crystal	space group	system	method	surface energy [J/m²]
hexagonal AlGa2Ag6 (11-21)	P-62m, no. 189	-	ML-DFT (PBEsol)	0.9
orthorhombic GaMg2SbN4 (010)	Pmn2_1, no. 31	-	ML-r2SCAN meta-GGA	1.3
Cs4GeCdAsP	R3m	(11-20) surface	ML-r2SCAN meta-GGA	0.2
Pd4GeSiS6	Pc	(11-1) surface	ML-r2SCAN meta-GGA	0.5
rhombohedral Mn3SnTe6 (0001)	R-3m, no. 166	-	ML-r2SCAN+rVV10	0.2
tetragonal ZrGePt (001)	I4_1/amd, no. 141	-	ML-r2SCAN meta-GGA	1.6
Ta7V5	Cmmm	(010) surface	ML-r2SCAN meta-GGA	2.5
tetragonal Ag2YB2 (321)	I4/mmm, no. 139	-	ML-r2SCAN meta-GGA	1.4
trigonal Ti6O (10-10)	P-31c, no. 163	-	ML-r2SCAN meta-GGA	2.2
tetragonal GaMnRh2 (001)	P4/mmm, no. 123	-	ML-r2SCAN meta-GGA	2.2
monoclinic Ti8FeO6 (11-3)	P2/m, no. 10	-	ML-r2SCAN meta-GGA	1.6
RhIrS3	R-3	(11-26) surface	ML-r2SCAN+rVV10	1.4
cubic Mn3Sr4S7 (100)	Fm-3m, no. 225	-	ML-r2SCAN meta-GGA	0.5
orthorhombic Zn4AgTi3 (001)	Pmmm, no. 47	-	ML-r2SCAN meta-GGA	1.6
orthorhombic Y3TaC (100)	Pnma, no. 62	-	ML-r2SCAN meta-GGA	1.2
rhombohedral Ta3Sr2Ge (01-12)	R-3m, no. 166	-	ML-r2SCAN meta-GGA	0.8